Estimates, from a fitted model

Columns: ML-estimated bulk modulus K [GPa]; ML-estimated total thermal conductivity [W/(m K)]; ML-estimated coefficient of linear thermal expansion [×10⁻⁶ K⁻¹]; ML-estimated atomic volume [Å³]
MnGe0.02Al0.98Cu2: 111 51 16.7 13.2
CrAg2S4: 29.0 1.0 14.1 21
TiNbAlSi: 150 18 9.2 15.7
Lu2VNi5B2: 169 9 10.4 12.5
Li2CoO3: 89 4.0 18.6 8.5
MoScP (Im-3m): 165 14 8.8 15.9
TbNdO3: 150 2.0 9.4 14.8
DyMgAsO: 90 3.9 11.7 18.0
Zr2.86N3.3O0.7: 221 6.4 7.6 11.6
Fe(BH4)2: 24.2 2.9 25.9 7.9
Na2Ni3(VO4)2(OH)2: 80 3.1 12.3 10.9
Zr(CoO2)2: 166 3.5 9.3 11.2
H2CoCuO4: 65 4.2 12.0 9.1
Ba3CoGaSi2: 38.0 1.0 15.6 28
Sc0.01Nb0.99N1.06: 294 55 6.3 10.5
Rb2ReW3O12: 75 1.7 13.3 14.7
SeIn5: 36.5 12 18.7 28
Mg2PdO4: 151 8 8.5 10.7
Co0.86Te0.99S0.01: 70 9 14.3 18.8
SbSr: 38.0 1.8 16.3 36
Rb2HfSe3: 20.5 0.9 24.2 33
BaYTmGe4P8: 62 2.0 8.8 22
TeSn2C: 41.1 9 12.1 24
Sm1.86Bi0.14Ir2O7 (Fd-3m): 199 3.2 7.1 12.5